Surrogate-model predictions for known or invented materials

When Sr(111) deposited on orthorhombic perovskite-structured YAlO3(100) is calculated with ML-r2SCAN+rVV10 with HSE06 band edges, the electron barrier is 2.20 eV.
When the Al0.5625Ga0.4375Sb/In0.75Al0.25As heterojunction on a (001) GaSb substrate is calculated with ML-HSE06 with spin–orbit coupling (remark: this method failed a lab check), the electron barrier from the first layer into the second is -1.03 eV.
When monoclinic ZnGa(KPO4)(PO4)·2H2O(100) (P21) is calculated with ML-r2SCAN+rVV10, the surface energy is 0.61 J/m2.
We ran ML-DFT (r2SCAN) on triclinic Cu4O12P3Pb (P-1) and found that its formation energy is -1.70 eV/atom.
When P43212 ZnP2(001) on I-42m Cu2CdGeTe4(001) is calculated with ML-r2SCAN+rVV10 with HSE06 band edges, the valence offset (film less substrate) is -0.48 eV.
We ran ML-r2SCAN+D4 on orthorhombic SSb2Se2(100) (Pnma) and found that its ionization energy is 5.42 eV.
When LiTb2Sb3O11 (Pn-3) is calculated with ML-DFT (r2SCAN), the hole mass is 8.8 m_e.
When Eu2SnS4 (Pbam) is calculated with ML-r2SCAN+rVV10, the bulk modulus is 60 GPa.
When hexagonal CaO5Zn4 (P63/mmc) is calculated with ML-DFT (r2SCAN), the formation energy is -1.87 eV/atom.
We ran ML-r2SCAN+rVV10 with HSE06 band edges on a K2NiF4-type Ba2ZrS4(001)/tetragonal LaOBr(001) stack and found that its valence offset (film less substrate) is 2.67 eV.
When rhombohedral Ba3Lu4O9 (R-3) is calculated with ML-DFT (r2SCAN), the mean lattice thermal conductivity with one isotope of each element at 300 K by the Boltzmann equation in r2SCAN is 1.90 W/(m K).
When a neutral V_Ti center in cubic Sm2Te7Ti2 (Fd-3m) (Ti-rich) is calculated with ML-DFT (r2SCAN), the formation energy is 3.53 eV.